These calculated values have been blurred a little, so none is exact.

Within the approximate r2SCAN approximation, the (+2/+1) CTL above the VBM for a defect pair of copper in an interstitial position and oxygen-site carbon in alpha-quartz SiO₂ takes the value about 0.17 eV.
With approximate r2SCAN, the (+1/0) CTL above the VBM for a nitrogen–boron divacancy in BN (F-43m) is 1.98 eV.
For a defect pair of yttrium-site silicon and oxygen-site fluorine in cubic Y₂O₃ (Ia-3), approximate PBE0 gives the (-1/-2) CTL above the VBM as 5.78 eV.
The approximate PBE0 data give the (-1/-2) CTL above the VBM for a defect pair of an oxygen monovacancy and zirconium-site calcium in monoclinic ZrO₂ (P2₁/c) as 5.76 eV.
For reference, the approximate HSE06 (0/-1) CTL above the VBM for a defect pair of gallium-site lithium and gallium-site calcium in beta-Ga₂O₃ is about 1.8 eV.
Checked the approximate HSE06 (0/-3) CTL above the VBM for a defect pair of a scandium monovacancy and oxygen-site nitrogen in cubic Sc₂O₃ (Ia-3) and got about 3.6 eV.
For the (+8/+6) CTL above the VBM of N on O's site next to interstitial H in anatase TiO2 (I41/amd) (remark: the host may rearrange around N_O–H_i(+8); N_O–H_i(+8) may not be converged; N_O–H_i(+6) may not be converged), approximate r2SCAN yields about 0.99 eV.
Applied to Ca on Ga's site next to S on N's site in wurtzite GaN (P63mc), approximate r2SCAN gives the (+1/0) CTL above the VBM as -0.3 eV.
According to approximate r2SCAN, the (+1/0) CTL above the VBM for a defect pair of silicon-site gallium and carbon-site chlorine in 4H-SiC equals about 2.34 eV.
Our approximate r2SCAN estimate of the (0/-2) CTL above the VBM for Al on Zr's site next to Sc on Zr's site in monoclinic ZrO2 (P21/c) (remark: the host may rearrange around Al_Zr–Sc_Zr(0)) is about 0.27 eV.
